Calculated results with some random noise added

α-Al2O3, Ga on Al's site next to N on O's site by approximate HSE06 => 0/-1 level relative to the VBM 2.57 eV
baddeleyite-type HfO2, complex of a Nb_Hf substitution and an O_i interstitial by approximate HSE06 => binding energy when E_F lies at mid-gap 1.02 eV